Estimated by a model fitted to DFT

K(100) (Im$\bar{3}$m) on a TbZn(100) (Pm$\bar{3}$m) substrate / surrogate r2SCAN+rVV10 / work of separation 0.77 J/m²
BaCu$_{2}$Se$_{2}$(100) (Pnma) on a RbLuSe$_{2}$(0001) (R$\bar{3}$m) substrate / surrogate r2SCAN+rVV10 / work of separation 0.45 J/m²
Pnnm RuP2(010) on R-3 MgPdF6(0001) / surrogate r2SCAN+rVV10 / work of separation 2.48 J/m²
Mo$_{3}$Te$_{4}$(01$\bar{1}$2) (R$\bar{3}$) on a TmAu(110) (Pm$\bar{3}$m) substrate / surrogate r2SCAN+rVV10 / work of separation 1.66 J/m²
TiN(001)/IrSi(011) (MnP structure) interface / surrogate r2SCAN+rVV10 (remark: this method has passed no lab check, and failed one on pairs that react) / work of separation 2.09 J/m²
Ti(0001)/IrSi(011) (MnP structure) interface / surrogate r2SCAN+rVV10 (remark: this method has passed no lab check, and failed one on pairs that react) / work of separation 4.7 J/m²
Al(100) (Fm$\bar{3}$m) on a LuRh$_{2}$(110) (Fd$\bar{3}$m) substrate / surrogate r2SCAN+rVV10 / work of separation 4.23 J/m²
Pm-3m BaNbO3(100) on P63/mmc PtSn(10-10) / surrogate r2SCAN+rVV10 / work of separation 1.33 J/m²
VRh$_{3}$(111) (Pm$\bar{3}$m) on a MgAg(111) (Pm$\bar{3}$m) substrate / surrogate r2SCAN+rVV10 / work of separation 2.95 J/m²
I41/a BaWO4(001) on Fd-3m MgAl2O4(100) / surrogate r2SCAN+rVV10 / work of separation 1.94 J/m²
PtGe(101) (Pnma) on a CuTe(001) (Pmmn) substrate / surrogate r2SCAN+rVV10 / work of separation 0.76 J/m²
BaAg$_{5}$(10$\bar{1}$0) (P6/mmm) on a TiSe$_{2}$(0001) (P$\bar{3}$m1) substrate / surrogate r2SCAN+rVV10 / work of separation 1.31 J/m²